ML-DFT (r2SCAN) predicts that BaCu2AsN (Cmcm) has an incompressibility K of 82 GPa.
ML-DFT (r2SCAN) gives La2Co3Ru (#12) a product of resistivity and electron mean free path along the most favourable axis of 21 ×10⁻¹⁶ Ω m².